RT ML-estimated H_V of V₂As₀.₈₇P₀.₁₃C: 9.8 GPa
RT ML-estimated H_V of NiIr₃Y: 10.4 GPa